Estimates, from a fitted model

For each compound: ML-estimated band gap [electronvolts]; ML-estimated bulk modulus B [GPa]; ML-estimated formation enthalpy [eV/atom]; ML-estimated volume per atom [Å³]
monoclinic Co$_{0.2}$Rh$_{0.8}$P$_{2}$ (P2$_{1}$/c, No. 14): 0.68 180 -0.61 14.5
BaSr$_{2}$Cu$_{2}$S$_{2}$O$_{2}$: 2.7 68 -2.04 18.5
MnH2Te2S8: 2.0 18.5 -0.19 22
LiNb0.4Ta0.6O3: 4.1 129 -2.89 10.5
Gd0.23Tb0.77VO4: 3.5 126 -3.17 13.7
Gd$_{2}$Ti$_{2}$Se$_{1.9}$S$_{0.1}$O$_{5}$: 1.2 108 -3.07 15.9
Si$_{0.3}$Sn$_{0.7}$O$_{2}$: 4.4 219 -2.28 10.9
Y$_{2}$V$_{2}$IO$_{9}$: 3.1 105 -2.85 14.7
Na$_{2}$FeTe$_{7}$Ge$_{3}$: 0.9 23.3 -0.37 30
Li$_{2}$Se$_{3}$S$_{2}$O$_{14}$: 4.8 27.8 -1.29 13.3
Ca2Te2SiO2: 2.4 49.2 -2.22 22
Ga$_{0.71}$In$_{0.29}$As$_{0.173}$P$_{0.827}$: 2.0 79 -0.46 22
Ba2CdIO6 (I4/m): 3.1 119 -1.97 14.7
Na2BeSiSe4: 3.4 32.1 -1.00 23
Ca$_{2}$BHC$_{2}$: 2.1 71 -0.49 13.5
Ag2GeS4Zn: 2.5 62 -0.49 21
Hg$_{7.5}$P$_{4}$Br$_{1.5}$Cl$_{4.5}$: 2.1 34.0 -0.49 25
Tl$_{9}$NdTe$_{6}$: 0.46 29.8 -0.49 32
MgS$_{4}$Y$_{2}$: 3.3 70 -2.18 24
TlErTe$_{2}$: 1.0 33.3 -1.12 33
Zn2Ga2Se5: 2.3 48.7 -0.79 23
Sr1.9Ca0.1ZnTeO6: 4.2 141 -2.37 12.6
Gd$_{2.3}$Sc$_{1.7}$S$_{6}$: 2.0 82 -2.29 21
Zn$_{2}$MoSe$_{0.8}$S$_{0.2}$O$_{7}$: 4.3 43.4 -1.69 13.8